According to ML-r2SCAN+rVV10 with HSE06 band edges, the Ta2Se/1L MoSi2N4 contact (remark: this method failed a lab check) has a φ_Bn of 0.29 eV.

At the ML-r2SCAN level, PbSm2ZrO7 (space group P-4m2) (remark: without LO-TO splitting) shows a highest Γ-point phonon frequency of 699 cm^-1.